Surrogate-model predictions

We ran ML-predicted HSE06 on the tin-fluorine pair (SnGa–FN) in wurtzite gallium nitride (space group P6₃mc, No. 186) and found that its association energy (F_N (q = +2) + Sn_Ga (q = +1) → (F_N–Sn_Ga) (q = +3), positive = bound) is -1.38 eV.
When the phosphorus-gallium pair (PSi–GaSi) in 3C-silicon carbide is calculated with ML-estimated HSE06, the association energy (Fermi level in the middle of the gap, positive = bound) is 0.51 eV.
When the nickel-copper pair (Niᵢ–Cuᵢ) in monoclinic hafnium oxide is calculated with ML-predicted HSE06, the association energy (Cuᵢ (q = -1) + Niᵢ (q = -1) → (Cuᵢ–Niᵢ) (q = -2), positive = bound) is 0.54 eV.
We ran estimated HSE06 on the hafnium-silver pair (HfAl–AgAl) in α-alumina and found that its association energy (Ag_Al (q = 0) + Hf_Al (q = +1) → (Ag_Al–Hf_Al) (q = +1), positive = bound) is 0.48 eV.
When a vacancy of Si next to interstitial F in alpha-quartz SiO2 (space group P3221) is calculated with surrogate HSE06, the association energy (V_Si (q = -4) + Fᵢ (q = -1) → (V_Si–Fᵢ) (q = -5), positive = bound) is -1.56 eV.